Machine-learning estimates for materials that may not exist (not calculations).

The (100) face of orthorhombic MnCrP2 (Pmc2_1, orthorhombic) was studied in ML-DFT (PBEsol), where its surface energy equals 2.11 J/m².

The (310) face of tetragonal RhSc4 (I4/m, tetragonal) was studied in ML-r2SCAN meta-GGA, where its surface energy equals 1.20 J/m².

The (010) surface of TiSi (Pnma) was studied in ML-DFT (PBEsol), where its surface energy equals 2.13 J/m².

The (1-10) surface of InP15 (P-1) was studied in ML-r²SCAN+rVV10, where its surface energy equals 0.18 J/m².

Within ML-r²SCAN+rVV10, the (013) face of monoclinic C6H6AgClO4 (C2, monoclinic) is found to have a surface energy of 0.24 J/m².

Within ML-r²SCAN+rVV10, the (100) surface of Mg2Ti3O8 (C2/m) is found to have a surface energy of 1.00 J/m².

Within ML-r2SCAN meta-GGA, the (111) face of hexagonal W17Zn18AlN36 (P-6m2, hexagonal) is found to have a surface energy of 2.05 J/m².

Within ML-r2SCAN meta-GGA, the (120) face of tetragonal Rh3LuNa2Rb2O8 (I-4, tetragonal) is found to have a surface energy of 0.91 J/m².